Estimated by a model fitted to DFT

When a film of MgBe<sub>2</sub>N<sub>2</sub>(0001) on SnSe<sub>2</sub>(0001) is calculated with ML-estimated r²SCAN+rVV10, the interface separation energy is 0.33 J m⁻².

When Fm-3m PrH2(111) on Fm-3m CaO(100) is calculated with ML-estimated r²SCAN+rVV10 (remark: this method failed a lab check: work of separation), the interface separation energy is 0.63 J m⁻².

We ran ML-estimated r²SCAN+rVV10 on a film of LaMg<sub>3</sub>(100) on ScB<sub>2</sub>(11-20) and found that its interface separation energy is 2.86 J m⁻².

We ran ML-estimated r²SCAN+rVV10 on Pnma SrCaSn(001) on Cmc21 Bi2SiO5(110) and found that its interface separation energy is 1.82 J m⁻².

When a film of Pt(110) on RbTbSe<sub>2</sub>(10-14) is calculated with ML-estimated r²SCAN+rVV10 (remark: this method failed a lab check: work of separation), the interface separation energy is 1.6 J m⁻².

When Fd-3m YPt2(110) on Fd-3m YIr2(100) is calculated with ML-estimated r²SCAN+rVV10, the interface separation energy is 3.32 J m⁻².

When a film of TiN(100) on Cu<sub>2</sub>GeTe<sub>3</sub>(010) is calculated with ML-estimated r²SCAN+rVV10, the interface separation energy is 0.7 J m⁻².

When a film of TaGe<sub>2</sub>(10-11) on FePt(001) is calculated with ML-estimated r²SCAN+rVV10, the interface separation energy is 4.11 J m⁻².

We ran ML-estimated r²SCAN+rVV10 on a film of Th(111) on Ti<sub>2</sub>GaN(0001) and found that its interface separation energy is 3.22 J m⁻².

We ran ML-estimated r²SCAN+rVV10 on a film of Ta<sub>6</sub>S(10-1) on LaCuOSe(101) (remark: this method failed a lab check: work of separation) and found that its interface separation energy is 2.02 J m⁻².

When LaPO<sub>4</sub>(010) (monazite structure) covered by La(001) is calculated with ML-estimated r²SCAN+rVV10 (remark: this method failed a lab check: a work of adhesion's change between two substrates), the work of interfacial separation per unit area is 0.82 J m⁻².

When a film of LuS(100) on RuAl(110) is calculated with ML-estimated r²SCAN+rVV10, the interface separation energy is 2.49 J m⁻².

We ran ML-estimated r²SCAN+rVV10 on a film of CaCN<sub>2</sub>(11-20) on AgScO<sub>2</sub>(0001) and found that its interface separation energy is 1 J m⁻².

We ran ML-estimated r²SCAN+rVV10 on Fm-3m HfO2(111) on Fm-3m BaS(100) and found that its interface separation energy is 0.62 J m⁻².

We ran ML-estimated r²SCAN+rVV10 on a film of Mo<sub>3</sub>Te<sub>4</sub>(01-12) on cubic CdS(110) (remark: this method failed a lab check: work of separation) and found that its interface separation energy is 0.37 J m⁻².

When a film of TaMoN(001) on Ir(100) is calculated with ML-estimated r²SCAN+rVV10, the interface separation energy is 3.34 J m⁻².

When a film of RbSmSe<sub>2</sub>(10-14) on PdS(110) is calculated with ML-estimated r²SCAN+rVV10, the interface separation energy is 0.63 J m⁻².

We ran ML-estimated r²SCAN+rVV10 on Fm-3m TiC(100) on P21/m ZrTe3(001) and found that its interface separation energy is 0.59 J m⁻².

When a film of Ag(111) on Cu<sub>2</sub>CdGeSe<sub>4</sub>(001) is calculated with ML-estimated r²SCAN+rVV10 (remark: this method failed a lab check: work of separation), the interface separation energy is 0.86 J m⁻².

We ran ML-estimated r²SCAN+rVV10 on a film of NaI(100) on BaZnOS(010) and found that its interface separation energy is 0.3 J m⁻².

We ran ML-estimated r²SCAN+rVV10 on a film of Co<sub>2</sub>AlSi<sub>2</sub>(0001) on TaSi<sub>2</sub>(10-11) and found that its interface separation energy is 3.11 J m⁻².

When I4/mcm Zr2Ni(110) on Pnma Ni3B(010) is calculated with ML-estimated r²SCAN+rVV10, the interface separation energy is 5.44 J m⁻².

We ran ML-estimated r²SCAN+rVV10 on a film of TiN(100) on Zr<sub>3</sub>AlN(010) and found that its interface separation energy is 2.34 J m⁻².

We ran ML-estimated r²SCAN+rVV10 on a film of Cu<sub>3</sub>TaSe<sub>4</sub>(110) on CeO<sub>2</sub>(110) and found that its interface separation energy is 0.84 J m⁻².